Every entry in this file is a machine-learned estimate of what the listed functional would return, not a calculated or measured result. Some random noise has been added.

For the interfacial segregation energy (energy at the preferred interface site, taking the semiconductor interior as zero) for Ge on the Si sublattice at an interface site in the TaB2 (AlB2 type)/Si(001) stack (remark: an idealized interface), the ML-predicted r2SCAN value is about 0.3 eV.
ML-predicted HSE06 predicts the binding energy (drop in energy from two distant neutral defects to one neutral pair) for H at an interstitial site next to substitutional Cu in silicon to be about 1.9 eV.
Note that the ML-predicted HSE06 interstitial trapping energy (energy before capture minus energy after, neutral charge states throughout) for an extra Ta atom between lattice sites bound to a monovacancy with three Ga substituted in its first shell in Si is 1.97 eV.
The ML-predicted HSE06 functional places the pair binding energy for SiGe, ordered as zinc blende (the real alloy is random) containing Co occupying one Ge site and substitutional W on the Ge site as nearest neighbours (remark: all defects neutral) at 0.6 eV.
Within ML-predicted HSE06, the binding energy (neutral pair relative to its separate neutral parts, positive if bound) for substitutional Sb paired with substitutional Re at nearest-neighbour distance in C comes to 3.6 eV.
ML-predicted r2SCAN interface segregation energy (referenced to the dopant inside the semiconductor, negative if the best interface site attracts it) for an interface between Er (hcp) and Si(111) containing Ti at an interstitial site (remark: an idealized interface): about -0.39 eV.
Within ML-predicted r2SCAN+rVV10, the relaxed film-substrate work of separation for V(110)/V-ended 211 MAX-type V2AlC(0001) with 1.1e15 P atoms per square centimetre between film and substrate (remark: this method has passed no lab check, and failed one on pairs that react) comes to 4.79 J/m².
ML-predicted r2SCAN+rVV10 impurity-modified work of separation for the Sb(0001)/baddeleyite-type HfO2(-111) junction incorporating Cl at an areal density of 3.8 nm^-2 (remark: this method failed a lab check: a work of adhesion's change between two substrates): 0.44 J/m2.
For one Na atom in place of a host Si atom next to the Sb-on-Ge substitution in SiGe, ordered as zinc blende (the real alloy is random), the binding energy (drop in energy from two distant neutral defects to one neutral pair) expected from ML-predicted HSE06 is 2.0 eV.
According to ML-predicted r2SCAN+rVV10, the separation energy per unit area (after relaxation, impurity kept on the side that minimizes the energy) for the Sn(100)/FeB-type TiSi(210) stack with N at an areal density of 2.7 nm^-2 between the layers (remark: this method has passed no lab check, and failed one on pairs that react) equals 1.14 J/m².
ML-predicted HSE06 puts the binding energy for a complex of a single Pd interstitial and the Pt-on-Si substitution at nearest-neighbour separation in zircon, ZrSiO4 (remark: all defects neutral) at 5.07 eV.
